Estimated by a model fitted to DFT

Fm-3m LiF(100) deposited on I-42d CuAlTe2(001) by estimated r²SCAN+rVV10 -> ideal work of separation (W_sep) 0.1 J m-2
C2/m CuAl(10-1) deposited on P6_3/mmc Re(10-11) by estimated r²SCAN+rVV10 -> ideal work of separation (W_sep) 4.17 J m-2
P63/mmc Ti(10-11) on R-3m KErS2(0001) by estimated r²SCAN+rVV10 (remark: this method failed a lab check: work of separation) -> ideal work of separation (W_sep) 0.43 J m-2
Pm-3m MgAg(100) deposited on I4_1/amd Zr9S2(001) by estimated r²SCAN+rVV10 -> ideal work of separation (W_sep) 2.74 J m-2
R-3 CaSnO3(10-14) deposited on Aem2 Bi2TeO5(100) by estimated r²SCAN+rVV10 -> ideal work of separation (W_sep) 0.82 J m-2
Pm-3m SrHg(110) deposited on Im-3m Ta(110) by estimated r²SCAN+rVV10 -> ideal work of separation (W_sep) 2.06 J m-2
Fd-3m ZrMo2(110) deposited on Fm-3m NaI(110) by estimated r²SCAN+rVV10 (remark: this method failed a lab check: work of separation) -> ideal work of separation (W_sep) 0.89 J m-2
P63/mmc C(0001) on Pm-3m YAg(111) by estimated r²SCAN+rVV10 -> ideal work of separation (W_sep) 0.94 J m-2
R-3m NaRhO2(10-14) deposited on P4/nmm LaCuOSe(102) by estimated r²SCAN+rVV10 -> ideal work of separation (W_sep) 1.03 J m-2
Pmmn RuB2(100) deposited on R-3c Ni3C(11-23) by estimated r²SCAN+rVV10 -> ideal work of separation (W_sep) 4.21 J m-2
P-3m1 PdTe2(0001) deposited on P6_3/mcm Ta5N6(0001) by estimated r²SCAN+rVV10 -> ideal work of separation (W_sep) 2.1 J m-2
Pm-3m TmTl(111) on Fm-3m CoSi2(110) by estimated r²SCAN+rVV10 -> ideal work of separation (W_sep) 2.7 J m-2